the TiPt$_{3}$/BeTe (001) contact was studied in ML-r2SCAN with HSE06 band edges (remark: this method failed a lab check), where its electron barrier equals 2.07 eV.

Within ML-r²SCAN, Mg2PSe (R3m) (at 300 K) is found to have an isotopically pure lattice thermal conductivity of 2.82 W/(m K).

The (1-11) surface of CsRb2NaN4O12 (P-1) was studied in ML-r²SCAN, where its surface energy equals 0.16 J/m².

The germanium self-interstitial in monoclinic Zn$_{2}$Ge$_{3}$O$_{8}$ (C2/c) was studied in ML-r2SCAN with HSE06 band edges (remark: further charges may be stable), where its transition level above valence band (+1/0) equals 3.98 eV.

Within ML-r2SCAN+rVV10, orthorhombic Rb$_{2}$NaAg$_{3}$Br$_{6}$ (Pmma) is found to have a hole mass of 1.36 m_e.

triclinic CsBi(SO$_{4}$)$_{2}$ (P$\bar{1}$) was studied in ML-r²SCAN, where its estimated band gap equals 4.99 eV.

Na2SrSiTe4 (#121) was studied in ML-HSE06+D3, where its estimated band gap equals 1.42 eV.

the LaPd$_{5}$/β-Ga$_{2}$O$_{3}$ ($\bar{2}$01) contact was studied in ML-r2SCAN with HSE06 band edges (remark: this method failed a lab check), where its electron barrier equals 0.26 eV.

Within ML-r2SCAN+D3, Ta$_{6}$Ge$_{11}$As$_{50}$Se$_{33}$ glass (at.%) (remark: a learned potential made the glass) is found to have a formation energy of -0.09 eV/atom.

Within ML-r2SCAN+rVV10, Ga$_{26}$Te$_{15}$Se$_{59}$ glass (at.%) (remark: a learned potential made the glass) is found to have a density of 4.80 g/cm³.

Sulfur on the phosphorus site in monoclinic CsSbP$_{2}$S$_{7}$ (C2) was studied in ML-r2SCAN with HSE06 band edges (remark: further charges may be stable), where its transition level above valence band (+1/0) equals 1.15 eV.

the orthorhombic Al$_{3}$Co$_{8}$Ru$_{14}$O$_{48}$ (010) surface (Pccm) was studied in ML-r²SCAN, where its surface energy equals 1.19 J/m².

amorphous Ge30Se44Te26 was studied in ML-r2SCAN with HSE06's shift (remark: a learned potential made the glass; this method failed a lab check), where its estimated Tauc gap equals 1.04 eV.

Within ML-r2SCAN+rVV10, RuAl (110)/MgO (001) (remark: this method failed a lab check) is found to have a work of separation of 0.88 J/m².

LaAl$_{x}$Ga$_{1-x}$O$_{3}$ (x = 0.25)/KTa$_{x}$Nb$_{1-x}$O$_{3}$ (x = 0.75) (substrate: Ba$_{0.5}$Pb$_{0.5}$TiO$_{3}$(001)) was studied in an ML model of a dielectric-dependent hybrid with spin–orbit coupling (remark: this method failed a lab check), where its hole barrier from the first layer into the second equals 0.13 eV.

the triclinic LiHf$_{5}$S$_{10}$ (01$\bar{1}$) surface (P$\bar{1}$) was studied in ML-r2SCAN+rVV10, where its work function equals 4.44 eV.